* AlSb/In0.25Al0.1875Ga0.5625As0.25Sb0.75 interface, pseudomorphic on GaSb(110): ML-HSE06 + spin-orbit coupling (remark: this method failed a lab check) conduction-band edge of In0.25Al0.1875Ga0.5625As0.25Sb0.75 above that of AlSb -0.6 eV
* GaAsSb (Sb fraction 0.8125)/InAlAs (In fraction 0.3125) interface, pseudomorphic on GaAs(110): ML-HSE06 + spin-orbit coupling (remark: this method failed a lab check) valence-band edge of GaAs0.1875Sb0.8125 above that of In0.3125Al0.6875As 1.2 eV
* Ru3Y2 in Cmce, No. 64: ML-r2SCAN room-temperature resistivity 81 uOhm cm
* single-layer Bi2Se3 on a Zn(0001) electrode: ML-r2SCAN+rVV10 unrelaxed work of adhesion 0.4 J/m²
* PtSi(011)/Ba2SnO4(001): ML-r2SCAN+rVV10 with HSE06 band edges (remark: this method failed a lab check) ΦBn 0.6 eV
* CoC4O4·6H2O in P21/c: ML-HSE06 high-frequency relative permittivity 2.5
* TiMoB3 in Cmcm, No. 63, neutral Ti vacancy, Ti-rich regime: ML-r2SCAN formation enthalpy 4.0 eV
* BiRuLa2Sr4O12 in C2/m, No. 12, pair of Ru_Bi and Bi_Ru antisite defects, charge: 0: ML-r2SCAN formation energy of a pair of neighbouring anti-site defects -0.1 eV
* AlAsP (P fraction 0.5625)/GaAsP (P fraction 0.5) interface, pseudomorphic on In0.375Al0.625As(001): ML-HSE06 + spin-orbit coupling (remark: this method failed a lab check) valence-band edge of AlAs0.4375P0.5625 above that of GaAs0.5P0.5 -0.6 eV
* Bi2SrN in P4/mmm, No. 123: ML-r2SCAN+rVV10 Drude plasma frequency 5.9 eV
* Cu6Sn5(100) on top of Ba2OTe(001): ML-r2SCAN+rVV10 (remark: this method failed a lab check) W_sep 0.7 J/m²
* AlGaAs (Al fraction 0.8125)/HgZnSe (Hg fraction 0.3125) interface, pseudomorphic on GaAs(001): ML-HSE06 + spin-orbit coupling (remark: this method failed a lab check) conduction-band edge of Hg0.3125Zn0.6875Se above that of Al0.8125Ga0.1875As -0.9 eV
* amorphous (Bi2O3)0.453(Y2O3)0.256(SiO2)0.291: ML-r2SCAN+rVV10 (remark: a learned potential made the glass) energy of formation from the elements -2.4 eV/atom
* AuPd19Cu5Cr3Sr2 in P-1, No. 2, neutral Cu vacancy, Cu-rich regime: ML-r2SCAN formation enthalpy 1.1 eV
* VMo4O8 in C2/m, No. 12: ML-r2SCAN+U estimated band gap 0.9 eV
* Sr2GeS4 in P21, (10-1) surface: ML-r2SCAN+rVV10 E_surf 0.5 J/m²
* SiS2(010)/InAs(110) heterointerface: ML-r2SCAN+rVV10 with HSE06 band edges valence-band edge of SiS2 above that of InAs -1.9 eV
* K0.5Ag0.5NbO3/YInO3 interface, pseudomorphic on LaAlO3(001): an ML model of a dielectric-dependent hybrid + spin-orbit coupling (remark: this method failed a lab check) conduction-band edge of YInO3 above that of K0.5Ag0.5NbO3 2.2 eV
* NiLuB (210) in P213, No. 198: ML-RPBE E_surf 1.7 J/m²
* Fe18Ti2BaB6Sb5 in P2, No. 3: ML-r2SCAN heat of formation -0.1 eV/atom
* RuCo6Fe2In3C3 in R3, No. 146: ML-r2SCAN αV/3 at 300 K 11 ppm/°C
* zinc (Zn) in Fm-3m, No. 225, Ag in dilute solid solution: ML-r2SCAN heat of solution with respect to the pure elemental solute 0.2 eV
* amorphous Si0.63Mg0.2B0.17O0.753N0.641: ML-r2SCAN (remark: a learned potential made the glass) DC dielectric constant 7.0
* KInAs4 in Pnma: ML-HSE06 estimated band gap 1.0 eV